Estimates for ideal, clean interfaces

cubic ScPt₃(100)/kesterite Cu₂ZnSnS₄(001) was studied in surrogate r²SCAN+rVV10 (remark: this method failed a lab check: work of separation), where its work of separation equals 2.23 J/m².
Within surrogate r²SCAN+rVV10, B2 PrMg(100)/hexagonal PbI₂(0001) [4H polytype] (remark: this method failed a lab check: work of separation) is found to have a work of separation of 1.13 J/m².
Pm-3m TbHg(100) on C2/c Bi2Ti4O11(100) was studied in surrogate r²SCAN+rVV10 (remark: this method failed a lab check: work of separation), where its work of separation equals 2.73 J/m².
cubic Fe(110)/hexagonal Zr₃Al₃C₅(0001) was studied in surrogate r²SCAN+rVV10, where its work of separation equals 3.14 J/m².
Within surrogate r²SCAN+rVV10, cubic YMg(100)/fcc Al(111) is found to have a work of separation of 2.41 J/m².
tetragonal CoPt(100)/tetragonal SnO₂(110) was studied in surrogate r²SCAN+rVV10 (remark: this method failed a lab check: work of separation), where its work of separation equals 1.59 J/m².
monoclinic NbSb₂(101̄)/hexagonal Nb₄AlC₃(0001) was studied in surrogate r²SCAN+rVV10, where its work of separation equals 2.57 J/m².
monoclinic TaTe₂(201̄)/α-Pt₂Si(101) was studied in surrogate r²SCAN+rVV10, where its work of separation equals 0.97 J/m².
β′-NbRu(110)/tetragonal TiAl(101) was studied in surrogate r²SCAN+rVV10, where its work of separation equals 4.22 J/m².
Within surrogate r²SCAN+rVV10, R-3m CaCN2(01-12) on R-3c LaAlO3(10-11) is found to have a work of separation of 0.84 J/m².
Within surrogate r²SCAN+rVV10, D03 Fe₃Al(111)/B2 ErMg(111) is found to have a work of separation of 3.01 J/m².
Within surrogate r²SCAN+rVV10, hexagonal Ni₃N(101̄1)/hexagonal Zn(0001) is found to have a work of separation of 3.65 J/m².